(10-10)-oriented CdDyLiS2O surface (No. 176), from the bulk band edges / ML-r²SCAN (remark: 4f levels left out) / ionisation energy: 5.75 eV
(010)-oriented NbPF10 surface (No. 2), from the bulk band edges / ML-r2SCAN+rVV10 / ionisation energy: 10.45 eV
(-111)-oriented Zr3Y4O12 surface (No. 2), from the bulk band edges / ML-r²SCAN / ionisation energy: 6.56 eV
rubidium hexafluorocobaltate(III) (No. 12), (31-1) slab, from the bulk band edges / ML-r2SCAN+U+rVV10 / ionisation energy: 6.62 eV
Ti4VO8 (P1), (011) surface, from the bulk band edges / ML-r2SCAN+U / ionisation energy: 4.36 eV
Sr3Nb2O8 (R-3), (02-21) surface, from the bulk band edges / ML-r²SCAN / ionisation energy: 6.69 eV
(011)-oriented Mg6NaSi2P11 surface (No. 2), from the bulk band edges / ML-HSE06 / ionisation energy: 4.84 eV
(301)-oriented Sc3AsSe6 surface (No. 5), from the bulk band edges / ML-r2SCAN+rVV10 / ionisation energy: 5.70 eV
(10-11)-oriented CoCaO2 surface (No. 166), from the bulk band edges / ML-HSE06 / ionisation energy: 4.46 eV
(20-1)-oriented Al3O4 surface (No. 14), from the bulk band edges / ML-HSE06 / ionisation energy: 5.55 eV
(100)-oriented VCs4Se4 surface (No. 218), from the bulk band edges / ML-HSE06 / ionisation energy: 3.22 eV
SrP7 (P21/c), (001) surface, from the bulk band edges / ML-HSE06 / ionisation energy: 4.93 eV
(01-18)-oriented SnZrBa3O6 surface (No. 167), from the bulk band edges / ML-HSE06 / ionisation energy: 3.07 eV
(101)-oriented AgYS2 surface (No. 113), from the bulk band edges / ML-HSE06 / ionisation energy: 5.94 eV
(11-2)-oriented Cu3LaS3 surface (No. 7), from the bulk band edges / ML-HSE06 / ionisation energy: 5.18 eV
(100)-oriented ZnLaCsSe3 surface (No. 63), from the bulk band edges / ML-r2SCAN+rVV10 / ionisation energy: 4.99 eV
(010)-oriented ferroelectric tin thiohypodiphosphate surface, from the bulk band edges / ML-r2SCAN+rVV10 / ionisation energy: 6.11 eV
(11-1)-oriented Cs3BP2 surface (No. 15), from the bulk band edges / ML-HSE06 / ionisation energy: 3.02 eV
(001)-oriented CuYCaTe3 surface (No. 63), from the bulk band edges / ML-r2SCAN+rVV10 / ionisation energy: 4.87 eV
RuP2 (P21/c), (100) surface, from the bulk band edges / ML-HSE06 / ionisation energy: 5.53 eV
La2Zr4O11 (C2/c), (10-1) surface, from the bulk band edges / ML-r²SCAN / ionisation energy: 6.51 eV
(010)-oriented tellurium dioxide surface (No. 19), from the bulk band edges / ML-r2SCAN+rVV10 / ionisation energy: 6.50 eV
ZnCrO2 (R-3m), (01-12) surface, from the bulk band edges / ML-HSE06 / ionisation energy: 5.13 eV
(10-2)-oriented NpSrBa2O6 surface (No. 2), from the bulk band edges / ML-r²SCAN / ionisation energy: 4.07 eV
(10-14)-oriented MnAgF3 surface (No. 167), from the bulk band edges / ML-HSE06 / ionisation energy: 6.96 eV
(011)-oriented Ba2SiTe2S2 surface (No. 11), from the bulk band edges / ML-r2SCAN+rVV10 / ionisation energy: 4.46 eV
(31-1)-oriented Sn3Sr2O8 surface (No. 12), from the bulk band edges / ML-r²SCAN / ionisation energy: 6.71 eV
InSe2 (C2/m), (201) surface, from the bulk band edges / ML-HSE06 / ionisation energy: 6.07 eV
(1-10)-oriented C22H40N10O8 surface (No. 1), from the bulk band edges / ML-HSE06 / ionisation energy: 6.35 eV
(010)-oriented MoDyO4F surface (No. 14), from the bulk band edges / ML-HSE06 (remark: 4f levels left out) / ionisation energy: 9.61 eV
(52-70)-oriented lithium niobate surface (No. 148), from the bulk band edges / ML-HSE06 / ionisation energy: 8.56 eV
(011)-oriented TiAg2BaO4 surface (No. 23), from the bulk band edges / ML-HSE06 / ionisation energy: 3.92 eV